The numbers that follow are not calculations or measurements: all are machine-learned estimates of what the specified method would give. Some random noise has been added.

For a vacancy with four Sn on neighbouring lattice sites in silicon after capturing one Al atom in an interstitial position, we find the ML-estimated HSE06 interstitial binding energy (relative to the existing neutral cluster and a distant neutral interstitial, positive if bound) to be 2.37 eV.
In this work, the neutral-pair binding energy for the nearest-neighbour configuration of Mn at an interstitial site and substitutional Pd on the Sn site in rutile SnO2 at the ML-estimated HSE06 level is 3.42 eV.
For an extra Ni atom between lattice sites immediately neighbouring a single H atom replacing O in rutile TiO2, the pair binding energy (neutral charge states, negative if unbound) at the ML-estimated HSE06 level of theory is about 2.43 eV.
The ML-estimated r2SCAN functional places the energy of segregation (dopant at the optimal interface site minus dopant in the semiconductor) for interstitial Cr at the TiRh3/SiGe(110) interface (remark: an idealized interface) at about -1.3 eV.
Modelling one Sc atom in an interstitial position at the interface of Ge(001) with an overlayer of amorphous Sc0.9Si0.1O1.55 (remark: an idealized interface; a learned potential made the glass) with ML-estimated r2SCAN, one finds that the bulk-to-interface segregation energy is about -6.42 eV.
We consider substitutional F on the O site and a single As atom replacing O on neighbouring sites in θ-Al2O3, for which the ML-estimated HSE06 neutral-pair binding energy (positive when the pair is more stable than its separate neutral parts) is about 3.2 eV.
Here the interfacial work of separation (both surfaces relaxed, impurity retained by the one that binds it more strongly) for WSi-ended W5Si3-type W5Si3(110) coated with CoAl(110), with P at a coverage of 0.58 ML at the boundary (remark: this method has passed no lab check, and failed one on pairs that react) is given by ML-estimated r2SCAN+rVV10 as 2.6 J/m2.
We consider CuPd(110)/bixbyite-type In2O3(110) with 2.8 atoms of C per square nanometre between film and substrate (remark: not checked against measurements), for which the ML-estimated r2SCAN relaxed film-substrate work of separation is about 1.6 J/m2.
In the ML-estimated HSE06 description of the Hf interstitial attached to a vacancy whose nearest neighbours include one Zn in silicon (remark: all defects neutral), the incremental interstitial binding energy is 3.6 eV.
Modelling Sn substituting for Ge adjacent to interstitial B in germanium with ML-estimated HSE06, one finds that the pair dissociation energy (energy needed to split the neutral pair into isolated neutral defects) is 0.2 eV.
Checked the ML-estimated HSE06 binding energy (energy released when two neutral defects form a neutral pair) for GaP (F-43m) with the Al interstitial sitting right next to interstitial Au and got 1.4 eV.
The ML-estimated r2SCAN segregation energy per atom (most stable interface position minus a position inside the semiconductor) for Sb occupying one Si site at the junction of Zr2Si (relaxed from COD 2310931) and SiGe(001) (remark: an idealized interface) is -1.1 eV.
